Surrogate-model predictions

o-HfO₂ (No. 29), interstitial vanadium atom complexed with Zr replacing Hf; surrogate HSE06 (remark: shallow levels aren't counted); transition level above valence band (+3/+2): 2.61 eV